Pd2Rh2Si (space group P4/mbm, tetragonal) was studied in ML-r²SCAN, where its lowest plasmon equals 19 eV. Within ML-r²SCAN, CuIrMo (space group P-62m, hexagonal) is found to have a lowest plasmon of 13 eV. Within ML-r²SCAN, BaSr2Al6Pt9 (space group Amm2) is found to have a lowest plasmon of 13 eV. Within ML-r²SCAN, MnRuIrGe (space group Cmmm) is found to have a lowest plasmon of 22 eV.